ML-r²SCAN+rVV10 gives AlB2-type yttrium disilicide (10-10) on a KNdTe2(10-14) substrate a shortest distance across of 2.86 Å.

ML-r²SCAN+rVV10 predicts that hexagonal zinc sulfide (0001)B on a ceria(111) substrate has a shortest distance across of 1.98 Å.